Estimates for ideal, clean interfaces

crystal; theory; ideal work of separation (W_sep) [J/m^2]
cubic TiRu(100)/cubic Nb3Al2C(100) interface; estimated r2SCAN+rVV10; 4.99
hexagonal Ti3SiC2(10-12)/tetragonal FePt(001) interface; estimated r2SCAN+rVV10; 4.06
rhombohedral Ti8C5(01-12)/tetragonal IrO2(110) interface; estimated r2SCAN+rVV10; 5.94
cubic La(100)/hexagonal Sr(0001) interface; estimated r2SCAN+rVV10; 1.12